formula, theory, remark, unrelaxed work of separation [J/m²]
Cd3Zr on HfO2, ML-r2SCAN, a learned potential made the glass, 1.34
Sr3Sn on HfO2, ML-r2SCAN, a learned potential made the glass, 2.51
HfIn on amorphous Al2O3, ML-r2SCAN, a learned potential made the glass, 1.06
crystalline Ga3AlN4 on ZrO2, ML-r2SCAN, a learned potential made the glass, 2.58